Estimates for ideal, clean interfaces

surrogate r2SCAN+rVV10 run on P2_13 CoSi(100)/P6_3/mmc AuSn(0001) stack finished: work of separation (WoS) = 2.35 J m-2
surrogate r2SCAN+rVV10 run on P2_13 CoSi(111)/P-3m1 SrZn2P2(0001) stack (remark: this method failed a lab check: work of separation) finished: work of separation (WoS) = 2.22 J m-2